formula	theory	remark	predicted Tauc gap [eV]
non-crystalline 66.7SnO2-15.9ZnO-11.6MgO-5.8In2O3 (mol%)	ML-r2SCAN with HSE06's shift	a learned potential made the glass; this method failed a lab check	2.31
amorphous Hf63Zn20Al10Ti7 oxide	ML-r2SCAN with HSE06's shift	a learned potential made the glass; this method failed a lab check	4.47
amorphous Hf55Ti37Ga8 oxide	ML-r2SCAN with HSE06's shift	a learned potential made the glass; this method failed a lab check	4.26
amorphous La91Sc9 oxynitride with 39% N	ML-r2SCAN with HSE06's shift	a learned potential made the glass; this method failed a lab check	2.77